Estimated by a model fitted to DFT

monoclinic HfO2, first-neighbour pair formed by S at a site normally held by O and an interstitial C atom by ML-estimated HSE06 -> binding energy associated with S_O(+2) + C_i(+4) → S_O–C_i(+6) -0.99 eV
wurtzite GaN [P63mc], Sc on the Ga sublattice directly beside Sb on the Ga sublattice by ML-HSE06 -> complex binding energy for total charge +2 0.04 eV